Crystal & Space group & Theory & T$_{lum}$ (film thickness 10 nm) [%] \\
\hline
CaTaNbFe2 & I-4m2 & ML-r2SCAN meta-GGA & 22 \\
Ca2Ni3IrIn4 & P-4m2 & ML-r2SCAN meta-GGA & 33 \\
Ba$_8$PdZn$_2$ & #12 & ML-r2SCAN+rVV10 & 46 \\
ordered LaPt$_2$In$_{0.5}$Al$_{0.5}$ & #164 & ML-r2SCAN meta-GGA & 41 \\
Ni$_2$V$_3$W & #99 & ML-r2SCAN meta-GGA & 14 \\
AlBa$_2$Rh$_{12}$Sn & #164 & ML-r2SCAN meta-GGA & 20 \\
Cr$_3$Mn$_3$P$_4$Ta & #25 & ML-r2SCAN meta-GGA & 22 \\
Ba$_5$Pt$_6$Sb$_5$Sr & #147 & ML-r2SCAN meta-GGA & 41 \\
ZrMnMo4 & Cmmm & ML-r2SCAN meta-GGA & 14 \\
SrGa4FeCo3 & Imma & ML-r2SCAN meta-GGA & 26 \\
Ca$_2$CuNiO & #123 & ML-r2SCAN meta-GGA & 35 \\
BaNi$_2$V & #123 & ML-r2SCAN meta-GGA & 25 \\